Surrogate-model predictions

ML-predicted r2SCAN+rVV10 predicts that Fd-3m HfMo2(111) on P-6m2 WN(0001) has a work of separation of 6.5 J m-2. ML-predicted r2SCAN+rVV10 predicts that Ce(001)/N-terminated TaN(0001) (tungsten carbide type) (remark: this method has passed no lab check, and failed one on pairs that react) has a work of separation of 5.7 J m-2. ML-predicted r2SCAN+rVV10 predicts that a P6<sub>3</sub>/mmc ZrNi<sub>3</sub>(10-10)/I-42m Ag<sub>2</sub>ZnSnS<sub>4</sub>(001) stack (remark: this method failed a lab check: work of separation) has a work of separation of 2.2 J m-2. ML-predicted r2SCAN+rVV10 gives a P6<sub>3</sub>/mmc Ti(0001)/Pm-3m TbZn(110) stack a work of separation of 3.1 J m-2. ML-predicted r2SCAN+rVV10 gives Fm-3m PrH2(111) on Fd-3m Ge(111) (remark: this method failed a lab check: work of separation) a work of separation of 2 J m-2. ML-predicted r2SCAN+rVV10 gives an I4/mcm CuAl<sub>2</sub>(101)/C2/c GdNbO<sub>4</sub>(110) stack (remark: this method failed a lab check: work of separation) a work of separation of 1.1 J m-2. ML-predicted r2SCAN+rVV10 predicts that an Im-3m W(100)/R-3m Ca<sub>2</sub>Pt<sub>3</sub>O<sub>8</sub>(0001) stack (remark: this method failed a lab check: work of separation) has a work of separation of 3.9 J m-2. ML-predicted r2SCAN+rVV10 gives a Pmmn TaNi<sub>3</sub>(100)/P-3m1 SrMg<sub>2</sub>As<sub>2</sub>(0001) stack (remark: this method failed a lab check: work of separation) a work of separation of 1.8 J m-2. ML-predicted r2SCAN+rVV10 gives a P-62m TaN(10-11)/I4mm BaSrTi<sub>2</sub>O<sub>6</sub>(100) [perovskite (110)] stack (remark: this method failed a lab check: work of separation) a work of separation of 2.1 J m-2. ML-predicted r2SCAN+rVV10 predicts that a P6<sub>3</sub>/mmc ZrNi<sub>3</sub>(10-10)/I4/mmm TiH<sub>2</sub>(101) stack has a work of separation of 3.2 J m-2. ML-predicted r2SCAN+rVV10 predicts that an Im-3m Mo(100)/P4/nmm HfSiS(001) stack has a work of separation of 2.4 J m-2. ML-predicted r2SCAN+rVV10 predicts that P-3m1 Ta2C(0001) on Pm-3m HoTl(111) has a work of separation of 3.2 J m-2. ML-predicted r2SCAN+rVV10 predicts that a Fd-3m YNi<sub>2</sub>(100)/Pm-3m Sr<sub>3</sub>SnO(110) stack has a work of separation of 1.6 J m-2. ML-predicted r2SCAN+rVV10 gives a P3<sub>1</sub>21 GeO<sub>2</sub>(10-11)/Fm-3m HfO<sub>2</sub>(110) stack a work of separation of 2.2 J m-2. ML-predicted r2SCAN+rVV10 predicts that Pm-3m LaPb3(100) on Cmcm TlI(001) (remark: this method failed a lab check: work of separation) has a work of separation of 0.7 J m-2. ML-predicted r2SCAN+rVV10 gives a Cmcm ZrSi<sub>2</sub>(010)/P4/mbm RbAlF<sub>4</sub>(001) stack (remark: this method failed a lab check: work of separation) a work of separation of 0.2 J m-2. ML-predicted r2SCAN+rVV10 predicts that a P4/mmm TaRu(110)/I4/mmm OsAl<sub>2</sub>(001) stack (remark: this method failed a lab check: work of separation) has a work of separation of 3.8 J m-2. ML-predicted r2SCAN+rVV10 predicts that Pnma NiGe(011) on Fm-3m Pt(100) has a work of separation of 3.6 J m-2. ML-predicted r2SCAN+rVV10 predicts that Ti(0001)/Ti-terminated 211 MAX-structured Ti<sub>2</sub>SC(0001) (remark: this method has passed no lab check, and failed one on pairs that react) has a work of separation of 4.2 J m-2. ML-predicted r2SCAN+rVV10 predicts that a P6<sub>3</sub>/mmc Mg(0001)/Pm-3m YPd<sub>3</sub>(110) stack has a work of separation of 2.9 J m-2. ML-predicted r2SCAN+rVV10 predicts that P42/mnm RuO2(100) on I4/mmm TiH2(101) has a work of separation of 4 J m-2. ML-predicted r2SCAN+rVV10 gives a Pm-3m LuMg(100)/P6<sub>3</sub>/m Nb<sub>3</sub>Se<sub>4</sub>(10-10) stack a work of separation of 2 J m-2. ML-predicted r2SCAN+rVV10 gives a Pm-3m BaMoO<sub>3</sub>(111)/P4<sub>1</sub>2<sub>1</sub>2 SiO<sub>2</sub>(101) stack (remark: this method failed a lab check: work of separation) a work of separation of 2.9 J m-2. ML-predicted r2SCAN+rVV10 gives a Fm-3m Co<sub>2</sub>MnGa(110)/P6/mmm NbAu<sub>2</sub>(11-20) stack a work of separation of 4 J m-2. ML-predicted r2SCAN+rVV10 gives Cmcm ZrSi2(021) on P63/mcm Zr5Si3(10-10) a work of separation of 3.3 J m-2. ML-predicted r2SCAN+rVV10 predicts that a P-31c Ti<sub>3</sub>O(10-10)/I4/mcm Ir<sub>3</sub>Si(101) stack has a work of separation of 4.9 J m-2. ML-predicted r2SCAN+rVV10 gives P63/mmc AuSn(10-10) on P4/mbm Nb3Si2(100) a work of separation of 2.5 J m-2. ML-predicted r2SCAN+rVV10 predicts that a Cmcm TiSi<sub>2</sub>(010)/Pca2<sub>1</sub> ZrO<sub>2</sub>(100) stack (remark: this method failed a lab check: work of separation) has a work of separation of 2.4 J m-2. ML-predicted r2SCAN+rVV10 predicts that a P4<sub>2</sub>/mnm CrO<sub>2</sub>(101)/P4/mmm CuAu(101) stack has a work of separation of 1.6 J m-2. ML-predicted r2SCAN+rVV10 predicts that Pm-3m ZrRh3(100) on I4/m Zr5Te4(110) has a work of separation of 2.6 J m-2. ML-predicted r2SCAN+rVV10 predicts that Im-3m W(110) on F-43m BP(100) (remark: this method failed a lab check: work of separation) has a work of separation of 4.3 J m-2. ML-predicted r2SCAN+rVV10 predicts that a Fm-3m LuS(100)/I-4 ZnGa<sub>2</sub>S<sub>4</sub>(100) stack (remark: this method failed a lab check: work of separation) has a work of separation of 1.2 J m-2.